Estimated by a model fitted to DFT

Compound & Case & Method & Remark & Distance of the +2/+1 level below the conduction band [eV] \\
\hline
cuprite Cu2O & substitutional S on the O sublattice next to a Cr atom at an interstitial site & surrogate HSE06 & shallow levels aren't counted & 1.33 \\